Surrogate-model predictions

Crystal	Symmetry	Case	Theory	Migration barrier [eV]
3C-SiC	No. 216	Snᵢ diffusion, 1+ charge state	ML-HSE06	2.95
diamond-cubic C	No. 227	vacancy-mediated Lu diffusion on the C sublattice, 2- charge state	ML-r²SCAN	9.06
LaAlO3	R-3c	Be migration by the interstitial mechanism, rhombohedral, charge +2	surrogate r²SCAN	1.26
ZnO	-	vacancy-mediated As diffusion on the O sublattice, 1+ charge state	surrogate r²SCAN	1.83
Ge	-	vacancy-mediated I diffusion on the Ge sublattice, 2+ charge state	surrogate HSE06	1.56
Nb	-	Fᵢ diffusion	ML-r²SCAN	0.76
monoclinic ZrO₂	No. 14	Coᵢ diffusion, 3+ charge state	surrogate HSE06	3.29
SrTiO3	I4/mcm	Y migration by the interstitial mechanism, tetragonal, charge +3	surrogate HSE06	1.54